Estimates from a network trained on simulations for materials that may not exist:

Crystal & Symmetry & Theory & Result \\
\hline
Al1 Ba1 Pt3 Sr2 & Cm, monoclinic & ML-DFT (r2SCAN) & solar energy absorption of an opaque layer 47.9 % \\
Li1 P3 Si2 & Cmc2$_1$, orthorhombic & ML-DFT (r2SCAN) & maximum k_t² 0.34 % \\